Estimates for ideal, clean interfaces

1. Sn (100) in contact with ZnTiO3 (10−14) (ilmenite structure): estimated r2SCAN+rVV10 (remark: this method failed a lab check: a work of adhesion's change between two substrates) reversible work per unit area to separate the interface into two free surfaces 0.53 J/m^2
2. In(101) on YAlO3(001) (orthorhombic perovskite structure): estimated r2SCAN+rVV10 (remark: this method failed a lab check: a work of adhesion's change between two substrates) reversible work per unit area to separate the interface into two free surfaces 0.77 J/m^2
3. I4/mcm Ta2B(211) on Pm-3m YZn(100): estimated r2SCAN+rVV10 work per unit area to separate the interface into two free surfaces 3.37 J/m^2
4. Au2O3 (110)/Ge (110) junction: estimated r2SCAN+rVV10 work per unit area to separate the interface into two free surfaces 3.72 J/m^2
5. Hf5Si3 (10-11)/Sb2Se3 (101) junction: estimated r2SCAN+rVV10 (remark: this method failed a lab check: work of separation) work per unit area to separate the interface into two free surfaces 2.29 J/m^2
6. W2B (001)/CsCl (100) junction: estimated r2SCAN+rVV10 (remark: this method failed a lab check: work of separation) work per unit area to separate the interface into two free surfaces 0.91 J/m^2
7. NbAs2 (20-1)/TiH2 (101) junction: estimated r2SCAN+rVV10 work per unit area to separate the interface into two free surfaces 2.06 J/m^2
8. PtCoO2 (0001)/Ca2Sn (100) junction: estimated r2SCAN+rVV10 (remark: this method failed a lab check: work of separation) work per unit area to separate the interface into two free surfaces 4.02 J/m^2
9. Sc(0001) on BaO(001) (rock salt structure): estimated r2SCAN+rVV10 (remark: this method failed a lab check: a work of adhesion's change between two substrates) reversible work per unit area to separate the interface into two free surfaces 1.33 J/m^2
10. Ag2BaSnS4 (010)/BaH2 (001) junction: estimated r2SCAN+rVV10 work per unit area to separate the interface into two free surfaces 0.53 J/m^2
11. Cs (110)/As2Se3 (010) junction: estimated r2SCAN+rVV10 (remark: this method failed a lab check: work of separation) work per unit area to separate the interface into two free surfaces 0.89 J/m^2
12. P4/nmm ThOSe(001) on Fm-3m SnTe(100): estimated r2SCAN+rVV10 work per unit area to separate the interface into two free surfaces 0.32 J/m^2
13. Pcca BiGaO3(001) on 4H SiC(11-20): estimated r2SCAN+rVV10 work per unit area to separate the interface into two free surfaces 2.18 J/m^2
14. I4/mcm W5Si3(110) on C2/c LuNbO4(010): estimated r2SCAN+rVV10 (remark: this method failed a lab check: work of separation) work per unit area to separate the interface into two free surfaces 1.37 J/m^2
15. Be (0001) in contact with Mo2B (101) (CuAl2 structure): estimated r2SCAN+rVV10 (remark: this method has passed no lab check, and failed one on pairs that react) reversible work per unit area to separate the interface into two free surfaces 4.22 J/m^2
16. BaGeF6 (10-10)/LuTaO4 (010) junction: estimated r2SCAN+rVV10 work per unit area to separate the interface into two free surfaces 0.52 J/m^2